Estimated by a model fitted to DFT

At the estimated r2SCAN+rVV10 level, orthorhombic NiGe(101)/monoclinic LuTaO4(010) (remark: this method failed a lab check: work of separation) shows a work of separation of 0.9 J/m².
At the estimated r2SCAN+rVV10 level, rhombohedral B(01-12)/cubic YN(100) shows a work of separation of 2.7 J/m².
At the estimated r2SCAN+rVV10 level, Pnma Ir3Si4(100) on P63/mmc LaSeF(10-10) (remark: this method failed a lab check: work of separation) shows a work of separation of 0.8 J/m².
According to estimated r2SCAN+rVV10, cubic Ag(111)/cubic NaF(100) (remark: this method failed a lab check: work of separation) has a work of separation of 0.4 J/m².
At the estimated r2SCAN+rVV10 level, hexagonal Re(0001)/HfO2(001) (Pbca) (remark: this method failed a lab check: work of separation) shows a work of separation of 1.8 J/m².
At the estimated r2SCAN+rVV10 level, cubic Ta(110)/rhombohedral Bi2Te2S(0001) (remark: this method failed a lab check: work of separation) shows a work of separation of 2.2 J/m².
At the estimated r2SCAN+rVV10 level, cubic Sc3InN(100)/tetragonal Zr9S2(001) shows a work of separation of 2.7 J/m².
At the estimated r2SCAN+rVV10 level, cubic SmRh(110)/cubic SrF2(110) (remark: this method failed a lab check: work of separation) shows a work of separation of 0.9 J/m².
According to estimated r2SCAN+rVV10, orthorhombic ZrPtGe(001)/tetragonal Nb4O5(201) has a work of separation of 2.2 J/m².
At the estimated r2SCAN+rVV10 level, orthorhombic AuSn4(010)/hexagonal NbB2(0001) shows a work of separation of 3.4 J/m².
At the estimated r2SCAN+rVV10 level, P-6m2 MoP(10-11) on P6422 TaSi2(10-10) shows a work of separation of 3.3 J/m².
At the estimated r2SCAN+rVV10 level, cubic BP(111)A/cubic C(111) shows a work of separation of 5.2 J/m².
At the estimated r2SCAN+rVV10 level, P63/mmc Be(0001) on P63/mmc V2GaC(10-10) shows a work of separation of 2.1 J/m².
According to estimated r2SCAN+rVV10, hexagonal Co(10-10)/cubic VFeSb(110) (remark: this method failed a lab check: work of separation) has a work of separation of 3.4 J/m².
According to estimated r2SCAN+rVV10, Fm-3m Rh(111) on C2/c Cu6Sn5(100) has a work of separation of 3.4 J/m².
According to estimated r2SCAN+rVV10, cubic Fe3Si(111)/hexagonal WC(10-10) has a work of separation of 4.8 J/m².